{"formula": "tetragonal LaTb3Ge4O14", "sg": "P42/mmc, tetragonal", "case": "vacancy-mediated La self-diffusion, ion charge: 3, path: the easiest", "xc": "ML-r2SCAN+U on a learned potential's paths", "migration barrier [eV]": 3.63}
{"formula": "orthorhombic ordered Mg0.5Hg0.5S", "sg": "Pna21, orthorhombic", "xc": "ML-r2SCAN", "electronic permittivity": 5.39}